Surrogate-model predictions

diamond (carbon), Au–O defect pair (Au$_{C}$–O$_{C}$) by estimated HSE06 -> binding energy of the complex (> 0 is attractive) for (Au$_{C}$-O$_{C}$)$^{-}$ formed from Au$_{C}^{-}$ + O$_{C}^{0}$ 5.06 eV
cubic gallium arsenide, La–Ni defect pair (La$_{Ga}$–Ni$_{i}$) by surrogate HSE06 (remark: shallow levels aren't counted) -> transition level ε(2+/+) measured from the VBM 0.04 eV
orthorhombic hafnium oxide in Pca2$_1$, #29, Al–Se defect pair (Al$_{Hf}$–Se$_{O}$) by estimated HSE06 (remark: shallow levels aren't counted) -> transition level ε(5+/3+) measured from the VBM 1.16 eV
cubic calcium fluoride in Fm$\bar{3}$m, #225, As interstitial migration, fluorite-type, +1 charge state by ML-r2SCAN -> migration barrier 1.18 eV
rock-salt magnesium oxide, Lu–Se defect pair (Lu$_{Mg}$–Se$_{O}$) by ML-predicted HSE06 -> binding energy of the complex (> 0 is attractive) for Fermi level at the valence band maximum -1.08 eV
diamond cubic Si in Fd-3m, S on Si's site next to interstitial Fe by ML-HSE06 (remark: shallow levels aren't counted) -> transition level ε(2+/+) measured from the VBM 0.32 eV
monoclinic gallium oxide in C2/m, #12, Si interstitial migration, β-phase, +2 charge state by surrogate r2SCAN -> migration barrier 1.01 eV
4H-silicon carbide, Ge–Ni defect pair (Ge$_{C}$–Ni$_{i}$) by estimated HSE06 (remark: shallow levels aren't counted) -> transition level ε(+/0) measured from the VBM 1.18 eV